Estimated by a model fitted to DFT

compound & theory & remark & work of separation W_sep [J m-2] \\
\hline
Pm-3n Nb3Te(110) on P-4m2 Si3Ge(112) [diamond structure (110)] & ML-estimated r2SCAN+rVV10 & this method failed a lab check: work of separation & 4.59 \\
Nb(110)/Si3N4(0001) (β-silicon nitride structure) & ML-estimated r2SCAN+rVV10 & this method failed its lab check & 3.4 \\
Al(111) on a MoO3(100) substrate & ML-estimated r2SCAN+rVV10 & this method failed a lab check: work of separation & 2.35 \\
CuAu(101)/VC(110) (rock salt type) & ML-estimated r2SCAN+rVV10 & this method has passed no lab check, and failed one on pairs that react & 3.14 \\